trigonal CaMg2As2(0001) deposited on cubic Cu(100), coincidence cell 3; ML-r²SCAN+rVV10 (remark: this method failed a lab check); work of separation 1.64 J/m²
orthorhombic TaB(001) deposited on cubic CsPbBr3(110); ML-r²SCAN+rVV10 (remark: this method failed a lab check); work of separation 1.17 J/m²
I4/mmm Ba4As2O(110) on P-3m1 CaZn2P2(0001); ML-r²SCAN+rVV10 (remark: this method failed a lab check); work of separation 0.66 J/m²
cubic Li(110) deposited on cubic SrF2(110), coincidence cell 4; ML-r²SCAN+rVV10 (remark: this method failed a lab check); work of separation 0.67 J/m²
cubic DyH2(111) deposited on tetragonal W5Si3(101); ML-r²SCAN+rVV10 (remark: this method failed a lab check); work of separation 2.59 J/m²
hexagonal Ti(0001) deposited on cubic TmNiSb(110); ML-r²SCAN+rVV10 (remark: this method failed a lab check); work of separation 3.09 J/m²
orthorhombic AgCuS(110) deposited on orthorhombic HfSi2(010); ML-r²SCAN+rVV10 (remark: this method failed a lab check); work of separation 2.14 J/m²
Fm-3m PaAs(100) on F-43m AlP(110); ML-r²SCAN+rVV10 (remark: this method failed a lab check); work of separation 1.25 J/m²
P4/mmm CoPt(101) on P-3m1 PtTe2(0001); ML-r²SCAN+rVV10 (remark: this method failed a lab check); work of separation 1.61 J/m²
cubic Ti3AlN(100) deposited on cubic PbSe(100); ML-r²SCAN+rVV10 (remark: this method failed a lab check); work of separation 1.80 J/m²
R-3m Ba3V2O8(01-12) on P42/mnm MgSb2O6(100); ML-r²SCAN+rVV10 (remark: this method failed a lab check); work of separation 1.15 J/m²
rhombohedral LaCuO2(01-12) deposited on tetragonal Cu2ZnSnS4(100); ML-r²SCAN+rVV10 (remark: this method failed a lab check); work of separation 0.56 J/m²
monoclinic NbAs2(001) deposited on cubic FeSi(100); ML-r²SCAN+rVV10 (remark: this method failed a lab check); work of separation 3.54 J/m²
hexagonal Mo2GaC(10-12) deposited on orthorhombic Ag3Sn(100); ML-r²SCAN+rVV10 (remark: this method failed a lab check); work of separation 2.49 J/m²
orthorhombic CrSBr(001) deposited on orthorhombic Bi2Al4O9(100); ML-r²SCAN+rVV10 (remark: this method failed a lab check); work of separation 0.12 J/m²
I41/a SrZnF4(001) on Pnma CaZrO3(001); ML-r²SCAN+rVV10 (remark: this method failed a lab check); work of separation 1.67 J/m²
Pm-3m ScAl3(100) on P21/m V2O5(001); ML-r²SCAN+rVV10 (remark: this method failed a lab check); work of separation 3.28 J/m²
Fm-3m Ag(111) on Pnma YFeO3(110); ML-r²SCAN+rVV10 (remark: this method failed a lab check); work of separation 0.87 J/m²
rhombohedral RbTbSe2(10-11) deposited on monoclinic Pt3Si(10-1); ML-r²SCAN+rVV10 (remark: this method failed a lab check); work of separation 1.15 J/m²
trigonal ZrSe2(0001) deposited on orthorhombic Bi2MoO6(120); ML-r²SCAN+rVV10 (remark: this method failed a lab check); work of separation 0.29 J/m²
tetragonal SnO2(110) deposited on cubic CdSe(110); ML-r²SCAN+rVV10 (remark: this method failed a lab check); work of separation 0.86 J/m²
cubic GaN(100) deposited on cubic ThN(100); ML-r²SCAN+rVV10 (remark: this method failed a lab check); work of separation 3.96 J/m²
cubic NaCl(100) deposited on hexagonal Ti2InN(10-10); ML-r²SCAN+rVV10 (remark: this method failed a lab check); work of separation 0.40 J/m²
GaSe(0001) (P63/mmc) deposited on RuInS2(101) (I-42d); ML-r²SCAN+rVV10 (remark: this method failed a lab check); work of separation 0.27 J/m²
orthorhombic SiB3(100) deposited on tetragonal Pb2ZrTiO6(100) [perovskite (110)]; ML-r²SCAN+rVV10 (remark: this method failed a lab check); work of separation 2.80 J/m²
cubic PbTe(111) deposited on orthorhombic YAlO3(110); ML-r²SCAN+rVV10 (remark: this method failed a lab check); work of separation 0.57 J/m²
Fm-3m CaS(100) on Pnma TiB(001); ML-r²SCAN+rVV10 (remark: this method failed a lab check); work of separation 1.43 J/m²
tetragonal Bi2OS2(001) deposited on hexagonal PtSn(10-10); ML-r²SCAN+rVV10 (remark: this method failed a lab check); work of separation 0.65 J/m²
hexagonal AlN(11-20) deposited on trigonal La2O3(0001); ML-r²SCAN+rVV10 (remark: this method failed a lab check); work of separation 2.27 J/m²
Im-3m Mo(110) on I41/amd CaCrO4(100); ML-r²SCAN+rVV10 (remark: this method failed a lab check); work of separation 2.08 J/m²
cubic Au(100) deposited on orthorhombic ScAlN2(010) [wurtzite (10-10)], coincidence cell 3; ML-r²SCAN+rVV10 (remark: this method failed a lab check); work of separation 1.83 J/m²
cubic SrCl2(111) deposited on tetragonal AgInSe2(101); ML-r²SCAN+rVV10 (remark: this method failed a lab check); work of separation 0.27 J/m²